# Values estimated by a neural network for materials that may not exist (not calculations)

ML-DFT (r2SCAN) gives a (02-21) slab of GaAlSiO4 in R3c an E_vac − E_VBM of 5.88 eV.
ML-hybrid DFT (HSE06) predicts that amorphous Mg73Si27 oxynitride with 28% N (remark: a learned potential made the glass) has a predicted band gap including tail states of 3.66 eV.
ML-hybrid DFT (HSE06) gives La2Mn3FeSn2N2 in P-42m a predicted VBM–CBM gap of 0.00 eV.
ML-DFT (r2SCAN) gives the CdS(000-1)–Mg2La interface an interface energy of -2.65 J/m2.